Machine-learning estimates, not calculations

Ir₂Si(001)/ScRh₃(100) was studied in ML-r2SCAN+rVV10, where its work of separation per unit area equals 4.22 J/m^2.
Within ML-r2SCAN+rVV10, Fd-3m TiW(100) [bcc (100)] on F-43m Li2AgSb(110) (remark: this method failed a lab check: work of separation) is found to have a work of separation per unit area of 2.05 J/m^2.
MgB₂(0001)/YSe(100) was studied in ML-r2SCAN+rVV10, where its work of separation per unit area equals 2.83 J/m^2.
Pm-3m BaMoO3(111) on Pm-3m ScPd3(111) was studied in ML-r2SCAN+rVV10, where its work of separation per unit area equals 3.36 J/m^2.
Within ML-r2SCAN+rVV10, Ta₄AlC₃(0001)/WO₃(001) (remark: this method failed a lab check: work of separation) is found to have a work of separation per unit area of 2.32 J/m^2.
Sc₃InN(110)/Ca(110) was studied in ML-r2SCAN+rVV10, where its work of separation per unit area equals 1.38 J/m^2.
Within ML-r2SCAN+rVV10, RbSmO₂(0001)/BaPbO₃(110) is found to have a work of separation per unit area of 0.95 J/m^2.
Within ML-r2SCAN+rVV10, Cu₃Ge(001)/tetragonal YSi₂(101) is found to have a work of separation per unit area of 2.22 J/m^2.
LaH₂(111)/LaMg₂(111) was studied in ML-r2SCAN+rVV10, where its work of separation per unit area equals 1.23 J/m^2.
Within ML-r2SCAN+rVV10, V₃B₂(201)/Sr₂NBr(101̄4) (remark: this method failed a lab check: work of separation) is found to have a work of separation per unit area of 1.43 J/m^2.
Within ML-r2SCAN+rVV10, Zr₃O(0001)/BaMg₂Sb₂(0001) (remark: this method failed a lab check: work of separation) is found to have a work of separation per unit area of 1.72 J/m^2.
Within ML-r2SCAN+rVV10, Ta₂N(0001)/MgAu(110) is found to have a work of separation per unit area of 3.18 J/m^2.
Within ML-r2SCAN+rVV10, Ce(111) on a Sc₂Si₂O₇(110) (thortveitite type) substrate (remark: this method failed a lab check: a work of adhesion's change between two substrates) is found to have an interface separation energy of 1.3 J/m^2.
Within ML-r2SCAN+rVV10, P6/mmm YSi2(10-10) on Pnma PbBr2(001) (remark: this method failed a lab check: work of separation) is found to have a work of separation per unit area of 0.37 J/m^2.
Within ML-r2SCAN+rVV10, MoSi₂(001)/Hf₃Si₂(111) is found to have a work of separation per unit area of 3.59 J/m^2.
Ti(0001) on a B-terminated HfB₂(0001) (aluminium diboride type) substrate was studied in ML-r2SCAN+rVV10 (remark: this method has passed no lab check, and failed one on pairs that react), where its interface separation energy equals 6.85 J/m^2.